* cubic VH₂ (111) on an orthorhombic GeSe (100) substrate: ML-r²SCAN+rVV10 with HSE06 band edges (remark: this method failed a lab check) Schottky barrier to the conduction band 0.58 eV
* P63/mmc Ti(0001) on P-3m1 CaZn2P2(0001): ML-r²SCAN+rVV10 with HSE06 band edges (remark: this method failed a lab check) Schottky barrier to the conduction band 0.60 eV